Properties predicted by machine learning for real and hypothetical materials (not calculations).

[ML-r2SCAN+rVV10] 4H SiC(11-20) on top of AgPd2PS4(010) [Pmn2_1]: potential step due to the interface dipole = -0.22 eV
[ML-r2SCAN+rVV10] monoclinic TaTe2(20-1) on top of cubic GeTe(100): potential step due to the interface dipole = 0.30 eV
[ML-r2SCAN+rVV10] I4/mcm Mo2B(101) on P31c Si3N4(10-10): potential step due to the interface dipole = -0.77 eV
[ML-r2SCAN+rVV10] cubic Au(100) on top of hexagonal Na3P(0001), fit 3: potential step due to the interface dipole = 2.92 eV
[ML-r2SCAN+rVV10] hexagonal MoN(10-10) on top of trigonal Te(10-10): potential step due to the interface dipole = -0.10 eV
[ML-r2SCAN+rVV10] cubic CdF2(110) on top of cubic KTaO3(100): potential step due to the interface dipole = 1.46 eV
[ML-r2SCAN+rVV10] hexagonal CrSb(0001) on top of rhombohedral Al2O3(0001): potential step due to the interface dipole = 0.38 eV
[ML-r2SCAN+rVV10] cubic PbS(100) on top of tetragonal PbTiO3(210), fit 2: potential step due to the interface dipole = -0.16 eV
[ML-r2SCAN+rVV10] Ibam SiS2(010) on P-4m2 Ga2AsP(100) [zincblende (110)], fit 2: potential step due to the interface dipole = -0.27 eV
[ML-r2SCAN+rVV10] cubic CoAl2O4(100) on top of cubic Ge(100), fit 2: potential step due to the interface dipole = 1.15 eV
[ML-r2SCAN+rVV10] P63/mmc InSe(0001) on Pnma SrV2O6(100): potential step due to the interface dipole = -0.80 eV
[ML-r2SCAN+rVV10] monoclinic MgV2O6(10-1) on top of tetragonal AlInP2(001) [zincblende (100)]: potential step due to the interface dipole = 0.60 eV
[ML-r2SCAN+rVV10] cubic NaH(100) on top of cubic BP(110): potential step due to the interface dipole = -0.71 eV
[ML-r2SCAN+rVV10] cubic YPtSb(110) on top of cubic Bi2Sn2O7(110): potential step due to the interface dipole = -0.45 eV
[ML-r2SCAN+rVV10] cubic BP(111)B on top of monoclinic Ag2ZnSiS4(010): potential step due to the interface dipole = 0.37 eV
[ML-r2SCAN+rVV10] cubic Mg2Si(111) on top of rhombohedral NaErS2(10-14), fit 2: potential step due to the interface dipole = 0.06 eV
[ML-r2SCAN+rVV10] orthorhombic Rb2P3(011) on top of cubic PbS(100): potential step due to the interface dipole = -1.31 eV
[ML-r2SCAN+rVV10] rhombohedral AgScO2(0001) on top of cubic IrP3(110), fit 2: potential step due to the interface dipole = -1.58 eV
[ML-r2SCAN+rVV10] R-3m KTbS2(10-14) on C2/c ZnSiO3(100): potential step due to the interface dipole = -0.30 eV
[ML-r2SCAN+rVV10] Fm-3m PbTe(100) on Pnma GaO2H(100): potential step due to the interface dipole = 0.02 eV
[ML-r2SCAN+rVV10] Im-3m Ta(110) on P-3m1 Hf2N2S(0001), fit 2: potential step due to the interface dipole = 0.77 eV
[ML-r2SCAN+rVV10] F-43m GaSb(100) on R-3c Al2O3(0001): potential step due to the interface dipole = 0.37 eV
[ML-r2SCAN+rVV10] orthorhombic SnWO4(100) on top of orthorhombic BaTiO3(010): potential step due to the interface dipole = 1.05 eV
[ML-r2SCAN+rVV10] rhombohedral KBrO3(11-20) on top of tetragonal Bi2O2Se(103): potential step due to the interface dipole = -0.40 eV
[ML-r2SCAN+rVV10] rhombohedral ZnCO3(10-14) on top of tetragonal ZrO2(100): potential step due to the interface dipole = 1.07 eV
[ML-r2SCAN+rVV10] tetragonal AuI(001) on top of cubic AgCl(110): potential step due to the interface dipole = -0.87 eV
[ML-r2SCAN+rVV10] hexagonal CdS(11-20) on top of cubic CdTe(110): potential step due to the interface dipole = 0.23 eV
[ML-r2SCAN+rVV10] P41212 SiO2(100) on P-4m2 InGaSb2(100) [zincblende (110)]: potential step due to the interface dipole = 1.91 eV
[ML-r2SCAN+rVV10] P21/c Sr2B2O5(100) on R-3m Sb2Te3(0001): potential step due to the interface dipole = -0.50 eV
[ML-r2SCAN+rVV10] I4/mmm Ba3In2O6(001) on F-43m BAs(110): potential step due to the interface dipole = -1.42 eV
[ML-r2SCAN+rVV10] tetragonal AgAlS2(101) on top of cubic SrS(100): potential step due to the interface dipole = 1.87 eV
[ML-r2SCAN+rVV10] orthorhombic P2O5(100) on top of orthorhombic SrN6(001): potential step due to the interface dipole = -0.21 eV